Neural-network predictions for known or invented materials

Calculations on amorphous Sb50B50 oxide with ML-r2SCAN+rVV10 (remark: a learned potential made the glass) yield a formation energy of -1.88 eV/atom.
With ML-r2SCAN+rVV10, we obtain for amorphous Si63Na37 oxynitride with 20% N (remark: a learned potential made the glass) a formation energy of -2.41 eV/atom.
Calculations on amorphous Ta75Zr12Co10Si3 with ML-r2SCAN meta-GGA (remark: a learned potential made the glass) yield a formation energy of 0.09 eV/atom.
With ML-r2SCAN meta-GGA, we obtain for melt-quenched amorphous B6Fe63Ti31 (remark: a learned potential made the glass) a formation energy of 0.00 eV/atom.
Calculations on glassy Ga0.38Sn0.36W0.26O2.07 with ML-r2SCAN+rVV10 (remark: a learned potential made the glass) yield a formation energy of -1.96 eV/atom.
Calculations on glassy Nb0.6Ti0.25Ta0.08Ba0.07O2.27 with ML-r2SCAN+rVV10 (remark: a learned potential made the glass) yield a formation energy of -3.02 eV/atom.
Calculations on melt-quenched amorphous B17Fe74P9 with ML-r2SCAN meta-GGA (remark: a learned potential made the glass) yield a formation energy of -0.04 eV/atom.
With ML-r2SCAN meta-GGA, we obtain for amorphous Sr53Ni12Si23Zr12 (remark: a learned potential made the glass) a formation energy of -0.22 eV/atom.
With ML-r2SCAN+rVV10, we obtain for glassy Zr0.43Hf0.38Al0.19O1.905 (remark: a learned potential made the glass) a formation energy of -3.61 eV/atom.
With ML-r2SCAN meta-GGA, we obtain for melt-quenched amorphous Nb23Ta34Zr43 (remark: a learned potential made the glass) a formation energy of 0.20 eV/atom.
Calculations on glassy Bi0.67Nb0.33O1.83 with ML-r2SCAN+rVV10 (remark: a learned potential made the glass) yield a formation energy of -1.97 eV/atom.
With ML-r2SCAN+rVV10, we obtain for glassy Al0.47W0.27Ge0.2Ta0.06O2.065 (remark: a learned potential made the glass) a formation energy of -2.54 eV/atom.
With ML-r2SCAN+rVV10, we obtain for glassy B0.69P0.31O1.81 (remark: a learned potential made the glass) a formation energy of -2.43 eV/atom.
With ML-r2SCAN+rVV10, we obtain for glassy Si0.65Ga0.35O1.825 (remark: a learned potential made the glass) a formation energy of -2.61 eV/atom.
Calculations on glassy AlMgOxNy (Al:Mg = 75:25, O:N = 91:9) with ML-r2SCAN+rVV10 (remark: a learned potential made the glass) yield a formation energy of -2.97 eV/atom.
Calculations on glassy In0.65Zn0.21Ga0.08Zr0.06O1.425 with ML-r2SCAN+rVV10 (remark: a learned potential made the glass) yield a formation energy of -1.88 eV/atom.